ML estimates (not first-principles results).

Within ML-r²SCAN, Gd2Si2S7 (C2/m) (calculated at 300 K) is found to have a 90% quantile of the κL-weighted phonon frequency distribution of 102 1/cm.
Na2SiSe3 (Cc) (at 300 K) was studied in ML-r²SCAN, where its 90% quantile of the κL-weighted phonon frequency distribution equals 109 1/cm.
CsNaTiO3 (Cmcm) (calculated at 300 K) was studied in ML-r²SCAN, where its 90% quantile of the κL-weighted phonon frequency distribution equals 419 1/cm.
Within ML-r²SCAN, Ba7Ge(BO3)6 (R-3) (at 300 K) is found to have a 90% quantile of the κL-weighted phonon frequency distribution of 113 1/cm.
Ca6SiGeH4 (Cmcm) (calculated at 300 K) was studied in ML-r²SCAN, where its 90% quantile of the κL-weighted phonon frequency distribution equals 174 1/cm.
SrBiVO5 (P-1) (calculated at 300 K) was studied in ML-r²SCAN, where its 90% quantile of the κL-weighted phonon frequency distribution equals 211 1/cm.
Within ML-r²SCAN, PrCuO3 (P2_1/c) (calculated at 300 K) is found to have a 90% quantile of the κL-weighted phonon frequency distribution of 131 1/cm.
CdAl4P4S (R3m) (calculated at 300 K) was studied in ML-r2SCAN+rVV10, where its 90% quantile of the κL-weighted phonon frequency distribution equals 203 1/cm.
Within ML-r2SCAN+rVV10, TaOF3 (Cmcm) (calculated at 300 K) is found to have a 90% quantile of the κL-weighted phonon frequency distribution of 327 1/cm.
Within ML-r2SCAN+U, Fe2W2O9 (P21/m) (at 300 K) is found to have a 90% quantile of the κL-weighted phonon frequency distribution of 195 1/cm.
Ca2Ti3O8 (P4332) (at 300 K) was studied in ML-r²SCAN, where its 90% quantile of the κL-weighted phonon frequency distribution equals 157 1/cm.
Within ML-r²SCAN, TbLuB6PdO13 (P2_1/c) (calculated at 300 K) is found to have a 90% quantile of the κL-weighted phonon frequency distribution of 311 1/cm.
Sr3Al2WO9 (R-3m) (at 300 K) was studied in ML-r²SCAN, where its 90% quantile of the κL-weighted phonon frequency distribution equals 333 1/cm.
Within ML-r²SCAN, Al4HfS8 (P2/m) (at 300 K) is found to have a 90% quantile of the κL-weighted phonon frequency distribution of 157 1/cm.
Within ML-r2SCAN+rVV10, Sr2SnSeS3 (P63/mmc) (at 300 K) is found to have a 90% quantile of the κL-weighted phonon frequency distribution of 129 1/cm.
Within ML-r²SCAN, Pr(SO4)I (P2_1/c) (calculated at 300 K) is found to have a 90% quantile of the κL-weighted phonon frequency distribution of 198 1/cm.
Ba6Y2Al4O15 (C2) (at 300 K) was studied in ML-r²SCAN, where its 90% quantile of the κL-weighted phonon frequency distribution equals 366 1/cm.
Sc3GdO6 (Cmc2_1) (calculated at 300 K) was studied in ML-r²SCAN, where its 90% quantile of the κL-weighted phonon frequency distribution equals 254 1/cm.
Bi2AcCrO6 (R3) (calculated at 300 K) was studied in ML-r2SCAN+U, where its 90% quantile of the κL-weighted phonon frequency distribution equals 146 1/cm.
Within ML-r2SCAN+rVV10, Na2B2Se7 (C2/c) (calculated at 300 K) is found to have a 90% quantile of the κL-weighted phonon frequency distribution of 86 1/cm.
Sr3Al2Te6 (I4/mmm) (at 300 K) was studied in ML-r²SCAN, where its 90% quantile of the κL-weighted phonon frequency distribution equals 125 1/cm.
Within ML-r2SCAN+rVV10, TiGeTe4 (Cmc2_1) (calculated at 300 K) is found to have a 90% quantile of the κL-weighted phonon frequency distribution of 79 1/cm.
LiTl3Cu4Te2O12 (C2/m) (calculated at 300 K) was studied in ML-r²SCAN, where its 90% quantile of the κL-weighted phonon frequency distribution equals 341 1/cm.
Er3CoS6 (Pnnm) (calculated at 300 K) was studied in ML-r²SCAN, where its 90% quantile of the κL-weighted phonon frequency distribution equals 137 1/cm.
BiGa2Se4 (P4/nnc) (at 300 K) was studied in ML-r2SCAN+rVV10, where its 90% quantile of the κL-weighted phonon frequency distribution equals 96 1/cm.
Sr5B4TeO14 (P4/mnc) (calculated at 300 K) was studied in ML-r²SCAN, where its 90% quantile of the κL-weighted phonon frequency distribution equals 302 1/cm.
NaTl3Cu4Te2S12 (C2/m) (at 300 K) was studied in ML-r²SCAN, where its 90% quantile of the κL-weighted phonon frequency distribution equals 147 1/cm.
Ba2AsScO6 (Fm-3m) (calculated at 300 K) was studied in ML-r²SCAN, where its 90% quantile of the κL-weighted phonon frequency distribution equals 214 1/cm.
AgCd2AlTe4 (I-42m) (calculated at 300 K) was studied in ML-r2SCAN+rVV10, where its 90% quantile of the κL-weighted phonon frequency distribution equals 55.1 1/cm.
FeBi2O4 (P-1) (calculated at 300 K) was studied in ML-r2SCAN+U, where its 90% quantile of the κL-weighted phonon frequency distribution equals 202 1/cm.
Within ML-r²SCAN, BaHf7IrO16 (P1) (at 300 K) is found to have a 90% quantile of the κL-weighted phonon frequency distribution of 176 1/cm.
BaBiFeTiSe6 (R3) (calculated at 300 K) was studied in ML-r2SCAN+U, where its 90% quantile of the κL-weighted phonon frequency distribution equals 95 1/cm.